Neural-network predictions for materials that may not exist

[ML-DFT (r2SCAN)] rhombohedral Au4 C8 Cs1 Se8 Ta16 (space group #148): bulk modulus B0 = 69 GPa